# A fitted model's guesses for real and hypothetical materials (not calculations)

## Ga₇BN₈ [Cm], silicon substituting for boron (Si_B)
ML-DFT-HSE06 results
remark: further charges may be stable
(+/0) donor level above the valence band: 3.36 eV

## In (101) on Y₂O₃ (110)
ML-r²SCAN+rVV10 results
remark: this method failed a lab check
interfacial work of separation: 0.88 J/m2

## melt-quenched amorphous SiBN:H (25 at.% Si, 48 at.% B, 18 at.% N and 9 at.% H, density 2.986 g/cm³)
ML-DFT-r2SCAN results
remark: a learned potential made the glass
static dielectric constant ε_0: 16.6

## RhSn4 [P3121], Rh and Sn on each other's sites, charge: 0
ML-DFT-r2SCAN results
total energy change on exchanging the positions of two nearby atoms: 2.40 eV

## Cu₂ZrPd₄Sb₄ [Pm]
ML-DFT-r2SCAN results
estimated band-gap energy: 0.00 eV

## amorphous Si88Ti6Mg6 oxide
ML-DFT-r2SCAN results
remark: a learned potential made the glass
formation energy per atom (ΔE_f): -2.92 eV atom⁻¹

## film of rhombohedral Ga₂O₃ (0001) on cubic AlP (111)A
ML-r²SCAN+rVV10 with HSE06 band edges results
band offset VBM(Ga₂O₃) − VBM(AlP): -3.08 eV

## stack with a mixed oxide of calcium (75%) and lithium (25%) between amorphous SiO₂ and amorphous HfO₂
ML-DFT-r2SCAN results
remark: a learned potential made the glass; this method failed a lab check; the HfO2 is largely crystalline
shift in threshold voltage: -0.874 V